Rough figures, taken from calculations and perturbed at random.

As for interstitial H in theta-Al2O3 (C2/m), the metastable transition level below conduction band (+1/0) with approximate HSE comes out at 0.7 eV.
For Te on a lattice site neighboring Pt on a lattice site in Si, the approximate HSE binding energy (positive if they attract) (between neutral defects) is about 1.99 eV.
In the approximate r²SCAN description of diffusion of the Nb_Zr-v_Zr complex in monoclinic ZrO2 (triply negative), the upper bound on the migration barrier (in all three dimensions) is about 4.1 eV.
Going by approximate HSE, the transition level above valence band (+2/+1) for Mo incorporated on the In sublattice in c-In2O3 should be 2.8 eV.
Modelling diffusion of interstitial Zr in GaAs (singly positive, unpaired electrons: 3) (remark: If the spin changes on the way, to 1 unpaired electrons, the barrier in r2SCAN could be as low as 1.26 eV) with approximate r²SCAN, one finds that the migration barrier (in all three dimensions) is about 2.43 eV.
[approximate r²SCAN] The upper bound on the migration barrier (in all three dimensions) for diffusion of the W_Ti-v_Ti complex in hcp Ti is about 0.8 eV.
System: Ga for Si in plane 2 (site 6, with 2 Ti and 4 Si as neighbours) at a contact of amorphous Ti0.50Si0.50 on Si, wide sample 3; functional: approximate r2SCAN (VASP, unrelaxed); segregation energy from the bulk: about -0.90 eV.
